Estimates for ideal, clean interfaces

surrogate r2SCAN+rVV10 predicts that Pm-3m LuPd(100) on Fm-3m HfC(100) has a work of separation (WoS) of 3.15 J/m2.